# Properties predicted by machine learning for real and hypothetical materials (not calculations)

Calculations on the Ge(111)/TaV₂ interface with ML-r2SCAN with HSE06 band edges (remark: this method failed a lab check) yield a Φ_Bn of 0.55 eV.